Rough figures, taken from calculations and perturbed at random.

As for La on Hf's site next to Y on Hf's site in HfO2 (Pca21), the binding energy (positive if they attract) (La_Hf(0) + Y_Hf(0) → La_Hf–Y_Hf(0)) with approximate DFT-HSE06 comes out at about 0.95 eV.
[approximate DFT-HSE06] The binding energy (positive if they attract) (Fermi level at the conduction band's bottom) for a Ge–F defect pair (Ge(Zr)–F(i)) in monoclinic ZrO2 (P21/c) (remark: Ge_Zr–F_i can rearrange into a lower defect; F_i can rearrange into a lower defect) is 0.0 eV.
At the approximate DFT-HSE06 level, the binding energy (positive if they attract) (Fermi level at the valence band's top) for N on Si's site next to Se on Si's site in diamond cubic Si (Fd-3m) is 2.0 eV.
For Hf on Al's site next to N on O's site in θ-Al2O3 (C2/m), the binding energy (positive if they attract) (Hf_Al(+1) + N_O(0) → Hf_Al–N_O(+1)) expected from approximate PBE0 is 0.2 eV.
For a vacancy–vacancy defect pair (VSe–VSe) in 2H-WSe2, the binding energy (positive if they attract) (Fermi level at the valence band's top) expected from approximate DFT-HSE06 is 0.34 eV.
Modelling a vacancy of Hf next to a vacancy of O in HfZrO4 (Pc, an ordered alloy) (remark: v_Hf–v_O(-4) may not be converged; v_Hf can rearrange into a lower defect) with approximate DFT-r2SCAN, one finds that the binding energy (positive if they attract) (v_Hf(-4) + v_O(0) → v_Hf–v_O(-4)) is about 0.40 eV.
The short answer is that the approximate PBE0 binding energy (positive if they attract) (C_N(-1) + Ti_Si(0) → C_N–Ti_Si(-1)) for a C–Ti defect pair (CN–TiSi) in beta-Si3N4 is about 0.00 eV.
Evaluating the binding energy (positive if they attract) (Sr_La(-1) + Zr_La(-1) → Sr_La–Zr_La(-2)) for Sr on La's site next to Zr on La's site in hexagonal La2O3 (P-3m1) with approximate DFT-HSE06 gives about 0.0 eV.
Approximate DFT-HSE06 binding energy (positive if they attract) (Fermi level at mid-gap) for F on O's site next to N on O's site in alpha-SnO (P4/nmm): about 0.10 eV.
The approximate PBE0 number for the binding energy (positive if they attract) (Sn_Hf(0) + Y_Hf(-1) → Sn_Hf–Y_Hf(-1)) of a Sn–Y defect pair (SnHf–YHf) in monoclinic HfO2 (P21/c) is 0.20 eV.
For the binding energy (positive if they attract) (Fermi level at mid-gap) for Al on Ge's site next to Y on Ge's site in α-quartz GeO2 (P3121) (remark: Al_Ge–Y_Ge can rearrange into a lower defect; Y_Ge can rearrange into a lower defect), the approximate DFT-HSE06 value is about -0.75 eV.
Checked the approximate PBE0 binding energy (positive if they attract) (Sr_Hf(0) + Zr_Hf(0) → Sr_Hf–Zr_Hf(0)) for a Sr–Zr defect pair (SrHf–ZrHf) in ferroelectric orthorhombic HfO2 and got about -0.08 eV.
For Se on S's site next to Ti on Mo's site in 2H-MoS2 (P63/mmc), the binding energy (positive if they attract) (Se_S(0) + Ti_Mo(-1) → Se_S–Ti_Mo(-1)) expected from approximate DFT-r2SCAN is about -0.10 eV.
Next is a La–Ta defect pair (LaZr–TaHf) in ordered Hf0.5Zr0.5O2 (Pc, long-range-ordered alloy), where approximate DFT-HSE06 puts the binding energy (positive if they attract) (La_Zr(-1) + Ta_Hf(+1) → La_Zr–Ta_Hf(0)) at about 0.6 eV.
